Estimates, from a fitted model

# ML-estimated volume per atom [Å³ per atom]; ML-estimated melting point T_m [K]
AuPSi [P6₃/mmc, No. 194] = 19.4, 1168
As₅H₁₈N₂NaO₁₉ = 10.3, 548
AsBFH₄NS₄ = 14.9, 505
La4SnIr = 31, 1314
Se₉Si₂SrZr₂ = 26, 1337
CaZn2H16Cl6O8 = 12.3, 507
GdSn = 28, 1763
Ga₇Li₃O₁₂ = 10.7, 1633
Rb4O3 = 24, 849
B₇CdNdO₁₆Y₂ = 10.5, 1567
Mo₃S₁₂Sc₂ = 24, 1136
In₃Rh₂ = 18.5, 1429
AsBaLiO₄ = 14.5, 1496
Ba2H6C6IN9 = 14.3, 614
K2Cs2Eu4V2O13 = 16.9, 1651
NaAuS5 = 23, 643
Dy3Al12Ir4 [P63/mmc] = 16.9, 1867
Sm3Ti5TlGa3 = 21, 1520
Cl₂H₂O₃S = 16.0, 270
F₁₁Hf₂NaPd = 14.8, 1027
PtC₂O₄P₃H₈Cl₂ = 13.1, 473
Fe₄S₁₃Sr₇ = 24, 1454
Ag₂P₂Y = 19.0, 1453
Ce₀.₂Ca₀.₈C₂ = 16.1, 1590